formula, symmetry, functional, remark, result
La2NSe, No. 160, ML-DFT (r2SCAN), -, elastic constant (C13) 51 GPa
TiN(001) on CaO(110) (rock salt structure), -, ML-r2SCAN+rVV10, this method failed a lab check, contact angle 104 degrees